Estimated by a model fitted to DFT

When sulfur substituting for oxygen adjacent to molybdenum substituting for hafnium (SO–MoHf) in monoclinic HfO$_2$ (space group P2$_1$/c) is calculated with estimated DFT-HSE06 (remark: shallow levels aren't counted), the (-3/-4) charge transition level above the VBM is 5.64 eV.